Machine-learning estimates for materials that may not exist:

ML-r²SCAN gives calcium zinc arsenide (CaZnAs) (space group No. 63) a colour CIELAB (L*) of 65.9.

ML-r²SCAN predicts that ordered Mg₀.₅Zn₀.₅Mn₂S₄ (space group No. 46) has a colour CIELAB (L*) of 57.3.

ML-r²SCAN predicts that ordered BaSn₀.₅Ge₁.₅ (space group No. 69) has a colour CIELAB (L*) of 69.2.

ML-r²SCAN predicts that titanium platinum antimonide (TiPt₆Sb) (space group No. 225) has a colour CIELAB (L*) of 81.3.

ML-r²SCAN predicts that PtAuZn2 (space group I4/mmm) has a colour CIELAB (L*) of 81.0.

ML-r²SCAN predicts that La₂RhAgGa intermetallic (space group No. 129) has a colour CIELAB (L*) of 77.3.

ML-r²SCAN predicts that Ba₆Sr₂NiRh intermetallic (space group No. 225) has a colour CIELAB (L*) of 77.1.

ML-r²SCAN gives GeSc₂Mg₆ (space group No. 191) a colour CIELAB (L*) of 82.0.

ML-r²SCAN gives Ca₃Ru₃AsP₂ (space group No. 189) a colour CIELAB (L*) of 74.4.

ML-r²SCAN gives LiHfAl₂ intermetallic (space group No. 225) a colour CIELAB (L*) of 76.5.

ML-r²SCAN predicts that chromium aluminum nitride (Cr₂AlN) (space group No. 160) has a colour CIELAB (L*) of 75.3.

ML-r²SCAN gives Y₄RuSr₃ intermetallic (space group No. 123) a colour CIELAB (L*) of 76.0.